Rough figures, taken from calculations and perturbed at random

| Crystal | Space group | System | Functional | Remark | Result |
|---|---|---|---|---|---|
| wurtzite ZnO | P63mc | Al on Zn's site next to N on O's site | approximate DFT-HSE06 | - | (0/+1) donor level above the valence band 0.85 eV |
| cubic Sc2O3 | Ia-3 | scandium–oxygen divacancy (VSc–VO) | approximate DFT-HSE06 | - | (−3/−2) triple acceptor level above the valence band 5 eV |
| baddeleyite (ZrO2) | - | vacancy-N pair (VO–NO) | approximate DFT-HSE06 | the host may rearrange around N_O–v_O(+7); N_O–v_O(+7) may not be converged; N_O–v_O(+6) may not be converged | (+6/+7) transition level above the valence band 0.61 eV |
| diamond cubic Si | Fd-3m | Li-Au pair (Li_i–Au_Si) | approximate DFT-HSE06 | - | (−2/−1) double acceptor level above the valence band 0.92 eV |
| wurtzite GaN | P63mc | Cd on Ga's site next to a vacancy of N | approximate DFT-HSE06 | - | (0/+2) transition level above the valence band 0.31 eV |
| monoclinic Ga2O3 | - | Hf-Fe pair (HfGa–FeGa) | approximate DFT-HSE06 | - | (0/+1) donor level above the valence band 3.31 eV |
| HfSiO4 | I41/amd | vacancy of O next to a vacancy of O | approximate DFT-HSE06 | - | (−3/−2) triple acceptor level above the valence band 7.02 eV |
| cubic In2O3 | - | F-Sn pair (F_i–Sn_In) | approximate DFT-HSE06 | Sn_In–F_i(+1) is lower with its parts further apart | (0/+1) donor level above the valence band 0.47 eV |
| bromellite (BeO) | - | vacancy-Li pair (VO–LiBe) | approximate DFT-HSE06 | Li_Be–v_O(-3) is lower with its parts further apart; some electrons of Li_Be–v_O(-4) may be the host's own; Li_Be–v_O(-4) has rearranged away from the named sites; Li_Be–v_O(-4) may not be converged | (−4/−3) transition level above the valence band 9.38 eV |
| monoclinic HfO2 | P2_1/c | Ca-Ca pair (CaHf–CaHf) | approximate DFT-HSE06 | the host may rearrange around Ca_Hf–Ca_Hf(-1); the host may rearrange around Ca_Hf–Ca_Hf(-2) | (−2/−1) double acceptor level above the valence band 0.91 eV |
| 2H-WS2 | P6_3/mmc | O-N pair (OS–NS) | approximate DFT-HSE06 | N_S–O_S(0) has its parts in two layers | (−1/0) acceptor level above the valence band -0.03 eV |
| C-type Y2O3 | - | Hf-F pair (HfY–FO) | approximate DFT-HSE06 | - | (−2/−1) double acceptor level above the valence band 5.74 eV |
| diamond-cubic Ge | Fd-3m | Al-Al pair (AlGe–AlGe) | approximate DFT-HSE06 | - | (−2/−1) double acceptor level above the valence band 0.34 eV |
| h-BN | P6_3/mmc | Be-Be pair (BeB–BeB) | approximate DFT-HSE06 | - | (−1/0) acceptor level above the valence band 1.08 eV |
| ordered Hf0.5Zr0.5O2 | Pc | vacancy-Ta pair (VZr–TaHf), long-range-ordered alloy | approximate DFT-HSE06 | Ta_Hf–v_Zr(+1) can rearrange into a lower defect; the host may rearrange around Ta_Hf–v_Zr(+1); the host may rearrange around Ta_Hf–v_Zr(0); Ta_Hf–v_Zr can rearrange into a lower defect | (0/+1) donor level above the valence band 1.2 eV |
| anatase TiO2 | I41/amd | Mg on Ti's site | approximate DFT-HSE06 | - | (−2/0) transition level above the valence band 0.99 eV |
| diamond (C) | - | H interstitial (H_i) | approximate DFT-HSE06 | - | (0/+1) donor level above the valence band 1.34 eV |